ML-r2SCAN on a learned potential's paths gives Ca migration by the interstitial mechanism in CaMg2Ga2P4 (R-3m) (charge: 3, path: the easiest) a diffusion barrier of 1.0 eV.

ML-DFT (r2SCAN) predicts that largely disordered LaW on an Al2O3 substrate (remark: a learned potential made the glass) has a rigid work of separation of 3.5 J/m².

ML-DFT (r2SCAN) gives Ga3Ge2Sb2 (Pnna) a predicted band gap Eg of 0.0 eV.

an ML model of the study of adsorption in HSE06+D4 (starting from r2SCAN's structures) gives the CoPdGe (010) surface (Cmcm) an adsorption energy ΔE_F calculated with HSE06+D4 of 0.0 eV.

ML-r2SCAN+rVV10 predicts that 2L-Ga3Se2 (remark: this method failed a lab check) has a work of adhesion (Wad) of 0.31 J/m².

ML-r2SCAN+D3 gives a-Ge0.12Si0.48Te0.25S0.15 (remark: a learned potential made the glass) an energy of formation of -0.1 eV per atom.

ML-DFT (r2SCAN) gives an amorphous SiO2/HfO2 stack with an oxide layer whose cations are 50% cerium and 50% cesium at a combined areal density of 3.6×10¹⁴ cm⁻² (remark: a learned potential made the glass; this method failed a lab check; the HfO2 is largely crystalline) a ΔVth of -1.01 V.

ML-r2SCAN+rVV10 with HSE06 band edges gives Hf(0001) on Ta2O5(100) (B-type pentoxide structure) an n-type Schottky barrier height of 0.7 eV.